Surrogate-model predictions

B2 YbIn(111) on tetragonal GeO<sub>2</sub>(101) | ML-r2SCAN+rVV10 (remark: this method failed a lab check: work of separation) | work of separation (WoS): 2.1 J/m^2
hexagonal Ho(0001) on tetragonal Co<sub>2</sub>B(110) | ML-r2SCAN+rVV10 | work of separation (WoS): 4.29 J/m^2
B2 YbIn(110) on monoclinic SrNb<sub>2</sub>O<sub>6</sub>(010) | ML-r2SCAN+rVV10 (remark: this method failed a lab check: work of separation) | work of separation (WoS): 1.41 J/m^2
P63/mmc Ti2GaN(0001) on F-43m BeTe(111)A | ML-r2SCAN+rVV10 (remark: this method failed a lab check: work of separation) | work of separation (WoS): 2.53 J/m^2
P-3m1 SiTe2(10-10) on F-43m GaP(111)B | ML-r2SCAN+rVV10 (remark: this method failed a lab check: work of separation) | work of separation (WoS): 0.97 J/m^2
CoAl(110) coating on Mo<sub>2</sub>N(001) | ML-r2SCAN+rVV10 (remark: this method has passed no lab check, and failed one on pairs that react) | interfacial cleavage energy: 3.49 J/m^2
P21/c MoO2(100) on Cmcm Hf3AlN(001) | ML-r2SCAN+rVV10 | work of separation (WoS): 2.79 J/m^2
tetragonal CuAu(101) on trigonal TiSe<sub>2</sub>(0001) | ML-r2SCAN+rVV10 | work of separation (WoS): 0.89 J/m^2
NaCl-type KI(110) on tetragonal CdSiAs<sub>2</sub>(110) | ML-r2SCAN+rVV10 | work of separation (WoS): 0.26 J/m^2
P-3m1 Co2AlSi2(0001) on Pm-3n Nb3Te(110) | ML-r2SCAN+rVV10 | work of separation (WoS): 4.54 J/m^2
Zr(0001) coating on SrMoO<sub>3</sub>(110) | ML-r2SCAN+rVV10 (remark: this method has passed no lab check, and failed one on pairs that react) | interfacial cleavage energy: 3.29 J/m^2
Co2Si-type Ni<sub>2</sub>Ge(100) on CsCl-type ErMg(110) | ML-r2SCAN+rVV10 | work of separation (WoS): 3.17 J/m^2